Compound	Symmetry	Theory	Result
SrFeZn4	No. 51	ML-r2SCAN meta-GGA	logarithmic volume derivative of the magnetic moment 0.65
RuAl(110) on TaN(110) (rock salt structure)	-	ML-r²SCAN+rVV10	interface spacing 2.05 Å
BaMgZnTeO6	No. 147	ML-r2SCAN meta-GGA	tensile modulus 126 GPa
PrHfSb3Pd3Pt	P4/nmm	ML-r2SCAN meta-GGA	reflectivity at the dip 43.7 %